Machine-learning estimates, not calculations

Crystal & Symmetry & System & Method & Result \\
\hline
β-gallia & C2/m & (Br_{O} + Ca_{Ga}) complex & ML-predicted HSE06 & pair binding energy (energy released on pairing) for Br_{O}• + Ca_{Ga}• ⇌ (Br_{O}-Ca_{Ga})•• 0.26 eV \\
α-quartz SiO2 & P3221 & F on O's site next to S on O's site & ML-HSE06 & pair binding energy (energy released on pairing) for Fermi energy at mid-gap 0.59 eV \\
zinc-blende CdTe & F-43m & Cl on Te's site next to Hf on Cd's site & surrogate HSE06 & pair binding energy (energy released on pairing) for Fermi energy at the valence band edge -0.61 eV \\
monoclinic zirconium oxide & P2₁/c & (Mg_{Zr} + Mo_{Zr}) complex & estimated HSE06 & pair binding energy (energy released on pairing) for neutral defects 4.3 eV \\
wurtzite gallium mononitride & - & (Hf_{Ga} + Li_{Ga}) complex & surrogate HSE06 & pair binding energy (energy released on pairing) for Hf_{Ga}• + Li_{Ga}′′ ⇌ (Hf_{Ga}-Li_{Ga})′ 1.19 eV \\
InGaZnO₄ (indium gallium zinc oxide) & P2/m & (Beᵢ + Fᵢ) complex, an ordered alloy & estimated HSE06 & pair binding energy (energy released on pairing) for Beᵢ•• + Fᵢ× ⇌ (Beᵢ-Fᵢ)•• 0.47 eV \\
3C-carborundum & - & (Beᵢ + Naᵢ) complex & ML-HSE06 & pair binding energy (energy released on pairing) for neutral defects 0.39 eV \\
zircon-type hafnium(IV) silicate & - & (Te_{O} + Ti_{Hf}) complex & estimated HSE06 & pair binding energy (energy released on pairing) for Te_{O}•••• + Ti_{Hf}× ⇌ (Te_{O}-Ti_{Hf})•••• 1.28 eV \\
ordered Hf₀.₅Zr₀.₅O₂ & Pc & (Lu_{Zr} + Ta_{Hf}) complex, an ordered alloy & surrogate HSE06 & pair binding energy (energy released on pairing) for Lu_{Zr}′ + Ta_{Hf}× ⇌ (Lu_{Zr}-Ta_{Hf})′ 0.1 eV \\
α-aluminium oxide & R3̄c & (Be_{Al} + Sb_{Al}) complex & ML-HSE06 & pair binding energy (energy released on pairing) for Be_{Al}× + Sb_{Al}•• ⇌ (Be_{Al}-Sb_{Al})•• 0.45 eV \\
c-indium sesquioxide & - & (F_{O} + Clᵢ) complex & estimated HSE06 & pair binding energy (energy released on pairing) for neutral defects -0.25 eV \\
fluorite cerium(IV) oxide & - & (Be_{Ce} + Ga_{Ce}) complex & estimated HSE06 & pair binding energy (energy released on pairing) for Be_{Ce}•• + Ga_{Ce}• ⇌ (Be_{Ce}-Ga_{Ce})••• 0.94 eV \\
bromellite (beryllium monoxide) & - & (Ba_{Be} + La_{Be}) complex & ML-HSE06 & pair binding energy (energy released on pairing) for Ba_{Be}•• + La_{Be}• ⇌ (Ba_{Be}-La_{Be})••• -0.24 eV \\
wurtzite ZnO & P63mc & Cu on Zn's site next to Fe on Zn's site & ML-estimated HSE06 & pair binding energy (energy released on pairing) for Cu_{Zn}× + Fe_{Zn}× ⇌ (Cu_{Zn}-Fe_{Zn})× 0.24 eV \\
ZB gallium(III) arsenide & - & pair made of interstitial Li and a Br atom occupying an As lattice site & ML-predicted HSE06 & pair binding energy (energy released on pairing) for Br_{As}•• + Liᵢ• ⇌ (Br_{As}-Liᵢ)••• -0.63 eV \\
w-aluminium nitride & - & (Cd_{Al} + Li_{Al}) complex & surrogate HSE06 & pair binding energy (energy released on pairing) for Cd_{Al}× + Li_{Al}× ⇌ (Cd_{Al}-Li_{Al})× 0.53 eV \\
2H-tungsten(IV) sulfide & P6₃/mmc & (La_{W} + Re_{W}) complex & ML-HSE06 & pair binding energy (energy released on pairing) for Fermi energy at mid-gap 0.9 eV \\
cubic boron nitride & - & (Ta_{B} + Ta_{B}) complex & surrogate HSE06 & pair binding energy (energy released on pairing) for neutral defects 2.02 eV \\
monoclinic HfO2 & P21/c & Al on Hf's site next to Fe on Hf's site & ML-HSE06 & pair binding energy (energy released on pairing) for Al_{Hf}× + Fe_{Hf}• ⇌ (Al_{Hf}-Fe_{Hf})• 0.55 eV \\
Si₂N₂O (disilicon dinitride oxide) & Cmc2₁ & (O_{N} + Sr_{Si}) complex & estimated HSE06 & pair binding energy (energy released on pairing) for O_{N}• + Sr_{Si}′′ ⇌ (O_{N}-Sr_{Si})′ 3.56 eV \\
2H-molybdenum(IV) sulfide & - & (Ag_{Mo} + N_{S}) complex & ML-estimated HSE06 & pair binding energy (energy released on pairing) for Fermi energy at the valence band edge 0.46 eV \\
cubic yttrium(III) oxide & - & (Ag_{Y} + B_{Y}) complex & ML-HSE06 & pair binding energy (energy released on pairing) for Ag_{Y}′′ + B_{Y}× ⇌ (Ag_{Y}-B_{Y})′′ 0.48 eV \\
rhombohedral lanthanum aluminum oxide & - & (Be_{La} + Ca_{La}) complex & estimated HSE06 & pair binding energy (energy released on pairing) for Be_{La}′ + Ca_{La}′ ⇌ (Be_{La}-Ca_{La})′′ -0.01 eV \\
zinc-blende AlAs & F-43m & vacancy of Al next to a vacancy of Al & ML-estimated HSE06 & pair binding energy (energy released on pairing) for Fermi energy at the valence band edge 0.9 eV \\
alpha-quartz GeO2 & P3121 & N on O's site next to Zn on Ge's site & surrogate HSE06 & pair binding energy (energy released on pairing) for neutral defects 2.36 eV \\
diamond cubic elemental silicon & Fd3̄m & (Sb_{Si} + Naᵢ) complex & estimated HSE06 & pair binding energy (energy released on pairing) for Sb_{Si}• + Naᵢ• ⇌ (Sb_{Si}-Naᵢ)•• -0.39 eV \\
tetragonal tin(II) oxide & - & (Coᵢ + Naᵢ) complex & estimated HSE06 & pair binding energy (energy released on pairing) for neutral defects -0.1 eV \\
2H-tungsten(IV) selenide & - & (As_{Se} + Ta_{W}) complex & ML-estimated HSE06 & pair binding energy (energy released on pairing) for As_{Se}′ + Ta_{W}′ ⇌ (As_{Se}-Ta_{W})′′ -0.7 eV \\
diamond-cubic germanium & Fd3̄m & (B_{Ge} + Coᵢ) complex & estimated HSE06 & pair binding energy (energy released on pairing) for Fermi energy at the conduction band edge 0.39 eV \\
rutile tin(IV) oxide & P4₂/mnm & (Ca_{Sn} + Coᵢ) complex & surrogate HSE06 & pair binding energy (energy released on pairing) for neutral defects 5.26 eV \\
anatase TiO2 & I41/amd & Hf on Ti's site next to Sn on Ti's site & surrogate HSE06 & pair binding energy (energy released on pairing) for Fermi energy at mid-gap -0.05 eV \\
zircon (ZrSiO₄) & - & (La_{Zr} + Oᵢ) complex & ML-predicted HSE06 & pair binding energy (energy released on pairing) for Fermi energy at mid-gap 0.3 eV \\